| compound | space group | method | remark | result |
|---|---|---|---|---|
| Fm-3m RbI(100) on C2/m MnPS3(001) | - | ML-r2SCAN+rVV10 with HSE06 band edges | - | VBO (RbI − MnPS3) 0.75 eV |
| PbSnO3/K0.5Na0.5NbO3 on KNbO3(001) | - | an ML model of a dielectric-dependent hybrid+SOC | this method failed a lab check | CBO (K0.5Na0.5NbO3 − PbSnO3) -0.60 eV |
| Hf2ZrCo4B8 (001) surface | Pmm2 | an ML model of the study of adsorption in HSE06 (starting from r2SCAN's structures) | - | E_ads(Cl) from HSE06 -1.54 eV |
| glassy Ge3Te4Se93 | - | ML-r2SCAN with HSE06's shift | a learned potential made the glass; this method failed a lab check | predicted E_Tauc 1.38 eV |